The (1 0 1) surface plane of ReZn5Cr (space group Immm, No. 71) was studied in ML-RPBE, where its Cl adsorption energy (RPBE) equals -1.31 eV.
Within ML-r2SCAN+rVV10 with HSE06 band edges, monolayer α-In2Se3 (octahedral In down) on TaN(100) (remark: this method failed a lab check) is found to have a Schottky barrier height for electrons of -0.29 eV.